* triclinic Si₃PbWC₃N₄ (P1, no. 1): ML-r2SCAN electronic permittivity by r2SCAN 8.1
* aluminum nitride (0001̄) contacted by Pd₂Ga: ML-r2SCAN interface energy 2.17 J/m²